- Y₄Hf₄CuAs₆Pt₉ (P3m1): ML-DFT-r2SCAN estimated band gap 0.0 eV
- (010)-oriented Y₇Co₂Bi₂ surface (Imm2): ML-DFT-r2SCAN surface energy σ 0.8 J m⁻²